Note: every value here is a machine-learned estimate of the named method's result; none was calculated or measured. Some random noise has been added.

Using surrogate r2SCAN, we find that the bulk-to-interface transfer energy (dopant energy at the best interface site minus that in the semiconductor) for a substitutional In atom at the Ga/Si(110) interface (remark: an idealized interface) is -0.87 eV.
Using surrogate HSE06, we find that the interstitial binding energy (relative to the existing neutral cluster and a distant neutral interstitial, positive if bound) for a complex of one vacancy and three Se on adjoining lattice sites in Ge (Fd-3m) with N at an interstitial site attached is 1.3 eV.
Surrogate HSE06 predicts the association energy (energy released on pairing, with all species neutral) for diamond containing W on the C sublattice and the Re-on-C substitution as nearest neighbours to be 1.24 eV.
In the surrogate r2SCAN+rVV10 description of a layer of Zn(0001) on a substrate of scheelite-type SrMoO4(001) with H at a dose of 1.1e15 cm^-2 sandwiched between them (remark: this method failed a lab check: a work of adhesion's change between two substrates), the film-substrate work of separation (including relaxation, with the impurity remaining on the surface where it is more stable) is about 0.36 J/m2.
With surrogate r2SCAN, the relaxed work of separation (impurity left on the energetically preferred surface) for the interface between Sn(100) and rock salt-type KCl(001) containing 12.0 atoms/nm² of Cr (remark: not checked against measurements) is about 0.2 J/m2.
Surrogate r2SCAN puts the segregation energy (negative when the best interface site is more stable than a site inside the semiconductor) for the amorphous Al0.6Nd0.4O1.5/Si(001) interface with interstitial Ta (remark: an idealized interface; a learned potential made the glass) at about -0.05 eV.
Question: For C at an interstitial site attached to a single AlV defect in Ge, what is the incremental binding energy (separate cluster and interstitial minus the combined complex, all neutral) in surrogate HSE06? Answer: 4.69 eV.
Result for the N_Si substitutional defect at the interface of ScGa3 on Si(110) (remark: an idealized interface), surrogate r2SCAN level, dopant segregation energy (best interface site relative to the semiconductor interior, negative if the interface is preferred): -2.8 eV.
The best-site segregation energy that surrogate r2SCAN assigns to one O atom in an interstitial position at the Si(001) face beneath a layer of amorphous Zr0.9Y0.1O1.95 (remark: an idealized interface; a learned potential made the glass) is about -2.27 eV.
If surrogate HSE06 is used for an extra F atom between lattice sites directly beside Be occupying one Ti site in TiO2 (P42/mnm), the resulting pair stabilization energy (energy saved by combining two neutral defects into a neutral complex) is about 1.2 eV.
When one Cl atom in place of a host Si atom directly beside the Pd_i defect in Si (Fd-3m) (remark: all defects neutral) is treated with surrogate HSE06, the defect-defect binding energy is 2.1 eV.
Estimated binding energy (drop in energy from two distant neutral defects to one neutral pair) for a defect pair in MoS2 (P63/mmc) with In at a site normally held by Mo next to an interstitial Al atom (surrogate HSE06): 2.20 eV.
For a system consisting of the Ni interstitial added to a vacancy decorated with three N on adjacent substitutional sites in Ge (remark: all defects neutral), the surrogate HSE06 interstitial-to-cluster binding energy is 1.3 eV.
The surrogate r2SCAN result for the relaxed separation work (lower of the values for leaving the impurity on the film or on the substrate) of Sr(001) on rock salt-type ZrC(001) with 2.50 ML of O where the two meet (remark: not checked against measurements) is 1.3 J/m².
We report the surrogate r2SCAN segregation energy (best interface site versus semiconductor bulk, negative values favour pile-up) for Al on Si(110) with a single C atom replacing Si at the interface (remark: an idealized interface) as about -0.49 eV.
The surrogate r2SCAN prediction for the minimum segregation energy (interface minus semiconductor interior, at the most favourable site) of the Co_i defect placed at the Re2P-on-Si(001) interface (remark: an idealized interface) is -1.87 eV.
With surrogate r2SCAN+rVV10, the relaxed work of separation (impurity left on the energetically preferred surface) for a layer of NiAl(110) on a substrate of Co2Si-type Ni2Si(210) with 9.7 atoms of F per square nanometre sandwiched between them (remark: this method has passed no lab check, and failed one on pairs that react) is 0.4 J/m².
